Properties predicted by machine learning (not calculations)

Calculations on S_{F} in tetragonal NaHF2 (No. 140) with ML-HSE06 (remark: further charges may be stable) yield a (0/1-) acceptor level above the valence band of 5.32 eV.
Calculations on B_{Si} in monoclinic CdSiAsP (No. 9) with ML-r²SCAN with HSE06 band edges (remark: further charges may be stable) yield a (0/1-) acceptor level above the valence band of 0.02 eV.
Calculations on K on Ba's site in BaAl4O7 (Pmn21) with ML-r²SCAN with HSE06 band edges (remark: further charges may be stable) yield a (0/1-) acceptor level above the valence band of 1.66 eV.
Calculations on N_{Se} in cubic BeSe (No. 216) with ML-HSE06 (remark: further charges may be stable) yield a (0/1-) acceptor level above the valence band of 0.16 eV.
With ML-r²SCAN+rVV10 with HSE06 band edges, we obtain for Se_{Cd} in orthorhombic Mg4CdSe5 (No. 36) (remark: further charges may be stable) a (0/1-) acceptor level above the valence band of 2.21 eV.
With ML-DD-RSH-CAM, we obtain for Li_{Cd} in monoclinic Cd2Si2AsP3 (No. 5) (remark: further charges may be stable) a (0/1-) acceptor level above the valence band of 0.00 eV.
With ML-r²SCAN+rVV10 with HSE06 band edges, we obtain for F_{Se} in triclinic ScPSe3S (No. 2) (remark: further charges may be stable) a (0/1-) acceptor level above the valence band of 1.12 eV.
With ML-r²SCAN with HSE06 band edges, we obtain for Sc_{W} in orthorhombic Sc2W3S12 (No. 60) (remark: further charges may be stable) a (0/1-) acceptor level above the valence band of 1.12 eV.
With ML-HSE06, we obtain for Zr_{Te} in monoclinic Na2ZrSnTe4 (No. 13) (remark: further charges may be stable) a (0/1-) acceptor level above the valence band of 0.41 eV.
Calculations on Ge_{As} in chalcopyrite MgGeAs2 with ML-r²SCAN with HSE06 band edges (remark: further charges may be stable) yield a (0/1-) acceptor level above the valence band of 0.64 eV.
With ML-DD-RSH-CAM, we obtain for Co_{In} in monoclinic In2Se3 (No. 12) (remark: further charges may be stable) a (0/1-) acceptor level above the valence band of 0.38 eV.
Calculations on Br_{Se} in monoclinic Ba2P2Se6 (No. 14) with ML-r²SCAN+rVV10 with HSE06 band edges (remark: further charges may be stable) yield a (0/1-) acceptor level above the valence band of 1.58 eV.
With ML-r²SCAN with HSE06 band edges, we obtain for K_{Ba} in tetragonal Ba2HfO4 (No. 139) (remark: further charges may be stable) a (0/1-) acceptor level above the valence band of 0.80 eV.
With ML-HSE06, we obtain for Ga on Zn's site in Zn3BeTe4 (I-42m) (remark: further charges may be stable) a (0/1-) acceptor level above the valence band of 1.98 eV.
Calculations on Li_{Mg} in monoclinic Mg2V2O7 (No. 14) with ML-DD-RSH-CAM (remark: further charges may be stable) yield a (0/1-) acceptor level above the valence band of 2.09 eV.
With ML-HSE06, we obtain for V vacancy in Sc4V2O11 (P-1) (remark: further charges may be stable) a (0/1-) acceptor level above the valence band of 2.02 eV.